Surrogate-model predictions

ML-DFT-HSE06 gives the zirconium–yttrium complex (ZrCa–YCa) in cubic calcium fluoride (remark: shallow levels aren't counted) a transition level above valence band (-1/-2) of 8.9 eV. ML-estimated DFT-HSE06 predicts that Ge on Si's site next to interstitial Cu in HfSiO4 [I41/amd] (remark: shallow levels aren't counted) has a transition level above valence band (+3/+2) of 0.42 eV. ML-DFT-HSE06 gives the gallium–iodine complex (Ga<sub>i</sub>–I<sub>N</sub>) in wurtzite gallium nitride [P6<sub>3</sub>mc] (remark: shallow levels aren't counted) a transition level above valence band (+3/+1) of 2.27 eV. surrogate DFT-HSE06 gives the indium–iron complex (InSi–FeSi) in 4H-silicon carbide (remark: shallow levels aren't counted) a transition level above valence band (+1/0) of 0.19 eV. ML-predicted DFT-HSE06 gives the fluorine–carbon complex (FSi–CSi) in zinc-blende SiGe (alloy in an ordered configuration) (remark: shallow levels aren't counted) a transition level above valence band (+3/+2) of 0.04 eV. ML-DFT-HSE06 gives the tin–gallium complex (SnAl–GaN) in wurtzite aluminum nitride (remark: shallow levels aren't counted) a transition level above valence band (+4/+3) of 0.43 eV. ML-estimated DFT-HSE06 predicts that the copper–tantalum complex (Cu<sub>i</sub>–Ta<sub>Al</sub>) in corundum (alumina) (remark: shallow levels aren't counted) has a transition level above valence band (+4/+3) of 1.89 eV. estimated DFT-HSE06 predicts that Sb on In's site next to interstitial H in zinc-blende InP [F-43m] (remark: shallow levels aren't counted) has a transition level above valence band (+3/+1) of 0.35 eV. surrogate DFT-HSE06 predicts that the tungsten–aluminum complex (WY–AlY) in cubic yttrium oxide (remark: shallow levels aren't counted) has a transition level above valence band (0/-1) of 4.99 eV. surrogate DFT-HSE06 gives As on Si's site next to interstitial Cr in diamond cubic Si [Fd-3m] (remark: shallow levels aren't counted) a transition level above valence band (+1/0) of 1.1 eV. ML-DFT-HSE06 gives the oxygen–tellurium complex (O<sub>i</sub>–Te<sub>O</sub>) in monoclinic hafnium oxide [P2<sub>1</sub>/c] (remark: shallow levels aren't counted) a transition level above valence band (+4/+2) of 1.47 eV. ML-predicted DFT-HSE06 gives the phosphorus–silver complex (PSi–AgSi) in quartz (silica) [P3<sub>2</sub>21] (remark: shallow levels aren't counted) a transition level above valence band (+1/0) of 0.96 eV. ML-predicted DFT-HSE06 gives the lithium–boron complex (LiB–BN) in h-boron nitride [P6<sub>3</sub>/mmc] (remark: shallow levels aren't counted) a transition level above valence band (-1/-2) of 4.43 eV. ML-estimated DFT-HSE06 predicts that the carbon–gallium complex (C<sub>i</sub>–Ga<sub>In</sub>) in bixbyite indium oxide (remark: shallow levels aren't counted) has a transition level above valence band (+4/+2) of 1.79 eV. ML-predicted DFT-HSE06 gives the scandium–beryllium complex (ScHf–BeZr) in HfZrO<sub>4</sub> (HZO) [Pc] (alloy in an ordered configuration) (remark: shallow levels aren't counted) a transition level above valence band (0/-1) of 1.08 eV. estimated DFT-HSE06 predicts that the silicon–scandium complex (SiO–ScCu) in Cu<sub>2</sub>O (cuprous oxide) [Pn-3m] (remark: shallow levels aren't counted) has a transition level above valence band (+2/+1) of 1.11 eV. surrogate DFT-HSE06 predicts that N on O's site next to Y on Zn's site in wurtzite ZnO [P63mc] (remark: shallow levels aren't counted) has a transition level above valence band (+4/+1) of 0 eV. ML-predicted DFT-HSE06 predicts that the beryllium–beryllium complex (BeTi–BeTi) in anatase (titanium dioxide) (remark: shallow levels aren't counted) has a transition level above valence band (-2/-4) of 1.62 eV. ML-predicted DFT-HSE06 predicts that the nitrogen–copper complex (NO–CuGa) in β-gallium oxide (remark: shallow levels aren't counted) has a transition level above valence band (-2/-3) of 3.75 eV. estimated DFT-HSE06 predicts that S on O's site next to W on Zr's site in monoclinic ZrO2 [P21/c] (remark: shallow levels aren't counted) has a transition level above valence band (-1/-2) of 4.99 eV. ML-estimated DFT-HSE06 gives the titanium–strontium complex (TiGe–SrGe) in rutile germanium dioxide (remark: shallow levels aren't counted) a transition level above valence band (-1/-2) of 1.47 eV. estimated DFT-HSE06 gives the tin–platinum complex (SnC–PtC) in C (carbon) [Fd-3m] (remark: shallow levels aren't counted) a transition level above valence band (-1/-2) of 4.35 eV. ML-estimated DFT-HSE06 predicts that W on Mo's site next to interstitial Cu in 2H-MoS2 [P63/mmc] (remark: shallow levels aren't counted) has a transition level above valence band (+1/0) of 1.17 eV. surrogate DFT-HSE06 gives the nitrogen–tungsten complex (N<sub>i</sub>–W<sub>Ga</sub>) in zinc-blende gallium arsenide [F-43m] (remark: shallow levels aren't counted) a transition level above valence band (+1/0) of 0.67 eV.